Surrogate-model predictions

MgPd(110) [Pm-3m]/Ni3Si(111) [Pm-3m] / surrogate r²SCAN+rVV10 / interfacial work of separation: 3.2 J/m^2